Estimated by a model fitted to DFT

monoclinic ZrO2, C-I pair (C_Zr–I_O); surrogate HSE06; E_bind ((C_Zr–I_O)^5+ from C_Zr^2+ + I_O^3+, positive means attraction) 2.3 eV
CuAu-type GaInAs2, Ge-Co pair (Ge_Ga–Co_i), ordered alloy structure; ML-estimated HSE06; E_bind (Fermi level at the valence band maximum, positive means attraction) -0.4 eV